# Approximate values from a learned model for real and hypothetical materials

crystal & space group & system & functional & remark & result \\
\hline
BaYBi & I4/mmm & - & ML-r²SCAN+rVV10 & - & B0 34.3 GPa \\
interface of In₀.₀₆₂₅Ga₀.₉₃₇₅As₀.₉₃₇₅P₀.₀₆₂₅ with GaAs, coherently strained to (110)-oriented In₀.₀₁₂₅Al₀.₉₈₇₅As & - & - & ML-HSE06+SOC & this method failed a lab check & band offset CBM(GaAs) − CBM(In₀.₀₆₂₅Ga₀.₉₃₇₅As₀.₉₃₇₅P₀.₀₆₂₅) 0.04 eV \\
interface of ZnTe with GaP₀.₁₈₇₅Sb₀.₈₁₂₅, coherently strained to (001)-oriented AlAs & - & - & ML-HSE06+SOC & this method failed a lab check & band offset CBM(GaP₀.₁₈₇₅Sb₀.₈₁₂₅) − CBM(ZnTe) -0.42 eV \\
CeYGe₂ & Pmn2₁ & - & ML-DFT (r2SCAN) & - & predicted Eg 0.00 eV \\
Ba₂TbSbO₆ & Fm3̄m & potassium incorporated on the barium sublattice (K_{Ba}) & ML-DD-RSH-CAM & further charges may be stable; 4f levels left out & (-/0) thermodynamic transition level above the valence band edge 1.37 eV \\
Ag₂Sc₂SeS₃ & C2 & sulfur-on-scandium antisite (S_{Sc}) & ML-hybrid DFT (HSE06) & further charges may be stable & (0/+) thermodynamic transition level above the valence band edge 0.48 eV \\
Pt₉GaSb₂ & P4/mmm & - & ML-DFT (r2SCAN) & - & ΔEf -0.26 eV/atom \\
Pb₇ZnAl₁₆Te₁₆Se₁₆ & P1 & - & ML-HSEsol & - & predicted Eg 2.27 eV \\
amorphous gallium-arsenic-sulfur (10 at.% Ga, 27 at.% As and 63 at.% S) & - & - & an ML model of a learned potential & - & dens. 3.00 g/cm³ \\
monazite-type YPO₄ & - & - & ML-r²SCAN+rVV10 & - & predicted Eg 6.43 eV \\
Bi(0001)–SiO₂(001) (α-cristobalite structure) interface & - & - & ML-r²SCAN+rVV10 & this method failed a lab check & ideal work of separation (W_sep) 0.75 J/m^2 \\
Au₃Ir₂Ga₃ & R3m & - & ML-DFT (r2SCAN) & - & predicted Eg 0.00 eV \\
ZrSe₂ monolayer in contact with VN(100) & - & - & ML-r²SCAN+rVV10 with HSE06 band edges & this method failed a lab check & n-type SBH 0.24 eV \\
Ba₃Sn₂O₇ (010) surface & Cmmm & - & ML-r²SCAN+rVV10 & - & surface energy per unit area 0.60 J/m^2 \\
amorphous Co50La31Ti19 oxide & - & - & ML-DFT (r2SCAN) & a learned potential made the glass & zero-frequency dielectric constant 20.0 \\
F-43m ZnTe(111)A on Pm-3m BaSnO3(110) & - & - & ML-r²SCAN+rVV10 with HSE06 band edges & - & band offset VBM(ZnTe) − VBM(BaSnO₃) 2.69 eV \\
AlAg₇Zn₄ & P1̄ & - & ML-DFT (r2SCAN) & - & ħω_p 7.00 eV \\
interface of InP with Al₀.₉₃₇₅Ga₀.₀₆₂₅As₀.₁₂₅Sb₀.₈₇₅, coherently strained to (110)-oriented AlAs₀.₁₈₇₅Sb₀.₈₁₂₅ & - & - & ML-HSE06+SOC & this method failed a lab check & band offset VBM(InP) − VBM(Al₀.₉₃₇₅Ga₀.₀₆₂₅As₀.₁₂₅Sb₀.₈₇₅) -0.50 eV \\
Sr0.5Ca0.5Zr0.75Ti0.25O3/Ba0.5Sr0.5TiO3 on KTaO3(001) & - & - & an ML model of a dielectric-dependent hybrid+SOC & this method failed a lab check & band offset VBM(Sr₀.₅Ca₀.₅Zr₀.₇₅Ti₀.₂₅O₃) − VBM(Ba₀.₅Sr₀.₅TiO₃) -0.69 eV \\
interface of Zn₀.₁₈₇₅Cd₀.₈₁₂₅Se with Hg₀.₃₇₅Mg₀.₆₂₅S₀.₄₃₇₅Se₀.₅₆₂₅, coherently strained to (001)-oriented Zn₀.₂₅Cd₀.₇₅Se & - & - & ML-HSE06+SOC & this method failed a lab check & band offset CBM(Hg₀.₃₇₅Mg₀.₆₂₅S₀.₄₃₇₅Se₀.₅₆₂₅) − CBM(Zn₀.₁₈₇₅Cd₀.₈₁₂₅Se) 0.12 eV \\
Sr6BaCu5 & Cmmm & - & ML-DFT (r2SCAN) & - & ħω_p 3.46 eV \\
Na(110)–GaPO₄(011̄2) (berlinite structure) interface & - & - & ML-r²SCAN+rVV10 & this method failed a lab check & ideal work of separation (W_sep) 1.36 J/m^2 \\
Ti₂C(110) contact to Bi₂Se₃(0001) & - & - & ML-r²SCAN+rVV10 with HSE06 band edges & this method failed a lab check & n-type SBH -0.53 eV \\
Sr₄Sc₆O₁₂Te & I4̄3m & - & ML-DFT (r2SCAN) & - & low-frequency dielectric constant 17.4 \\
Ga₄Ge₃O₁₂ & Aea2 & - & ML-DFT (r2SCAN) & - & hole effective mass 6.5 m_e \\
Pb(001)–BaSO₄(001) (baryte structure) interface & - & - & ML-r²SCAN+rVV10 with HSE06 band edges & - & n-type SBH 4.00 eV \\
AgGaTeSe & Cc & tellurium-site vacancy (V_{Te}) & ML-DD-RSH-CAM & further charges may be stable & (-/0) thermodynamic transition level above the valence band edge 1.05 eV \\
Mn₃BaBr₈ & R3̄m & - & ML-r²SCAN+rVV10 & - & electron effective mass 1.49 m_e \\
Pd5AgSe & P4/mmm & (001) surface & ML-DFT (r2SCAN) & - & DFT-r2SCAN CO adsorption energy -1.95 eV \\
HoAs(100) deposited on TmAu(110) & - & - & ML-r²SCAN+rVV10 & this method failed a lab check & separation work 1.61 J/m^2 \\
interface of In₀.₁₂₅Ga₀.₈₇₅As₀.₀₆₂₅P₀.₉₃₇₅ with In₀.₁₂₅Al₀.₈₇₅P, coherently strained to (001)-oriented GaAs & - & - & ML-HSE06+SOC & this method failed a lab check & band offset VBM(In₀.₁₂₅Ga₀.₈₇₅As₀.₀₆₂₅P₀.₉₃₇₅) − VBM(In₀.₁₂₅Al₀.₈₇₅P) 0.54 eV \\
MoS₂ monolayer with a Ga₀.₈Mg₀.₂O₁.₀₂N₀.₂₅ overlayer & - & - & ML-r²SCAN with hybrid band edges & a learned potential made the glass; this method failed a lab check & conduction-edge offset (Ga₀.₈Mg₀.₂O₁.₀₂N₀.₂₅ relative to MoS₂) 0.77 eV \\